- Cu8Al4Ti9 [I4/mmm]: ML-r2SCAN energy of formation -0.25 eV/atom
- tetragonal BaTiO3 (110)/Th3N4 (0001) interface: ML-r²SCAN+rVV10 with HSE06 band edges valence offset (film less substrate) -2.68 eV
- Bi3Pd5Sc2 [Pm]: ML-r²SCAN+rVV10 shear modulus 26.1 GPa
- glassy Ge57Pd38H5 (density 2.383 g/cm³): ML-r2SCAN (remark: a learned potential made the glass) static dielectric constant 21.1